A machine-learned model estimated all of the following values to approximate the stated functional; they are not calculations or measurements. Some random noise has been added.

The ML-estimated HSE06 defect-pair binding energy for the Mo adatom as a nearest neighbour of one Na atom adsorbed on the sheet in single-layer MoTe<sub>2</sub> (remark: all defects neutral) is 1.0 eV.
The value we adopt for the ML-estimated HSE06 pairing energy (energy cost of separating the pair) for neutral pair from neutral constituents of interstitial Au next to interstitial Zr in bixbyite In2O3 (Ia-3) is 0.6 eV.
The ML-estimated HSE06 number for the association energy (neutral defects, positive if bound) of a sulfur–scandium defect pair (S<sub>i</sub>–Sc<sub>Zn</sub>) in zinc selenide ZnSe is 2.9 eV.
For the binding energy (positive if they attract) (between neutral defects) of a copper–lithium defect pair (Cu<sub>i</sub>–Li<sub>i</sub>) in rutile tin dioxide, ML-estimated HSE06 yields about 0.6 eV.
Q: What is the ML-estimated HSE06 association energy (> 0 is attractive) for neutral defects for F on N's site next to Si on B's site in h-BN (P63/mmc)? A: 3.98 eV.
Result for a complex of a vacancy on the S sublattice and the Ta interstitial (V_S–Ta_i) in 2H-tungsten disulphide (P63/mmc, no. 194), ML-estimated HSE06 level, Eb (isolated defects minus complex) for neutral pair from neutral constituents: about 2.3 eV.
Next is the Ru-F pair (Ru_Zr–F_i) in zircon (ZrSiO4), where ML-estimated HSE06 puts the binding energy of the complex for neutral pair from neutral constituents (isolated defects minus complex) at 1.7 eV.
Going by ML-estimated HSE06, the Eb (positive means attraction) for neutral defects for Si on As's site next to interstitial Pt in zinc-blende GaAs (F-43m) should be 1.5 eV.
When P on Zr's site next to interstitial C in HfZrO4 (Pc, an ordered alloy) is treated with ML-estimated HSE06, the association energy for neutral pair from neutral constituents (positive means attraction) is about 5.01 eV.
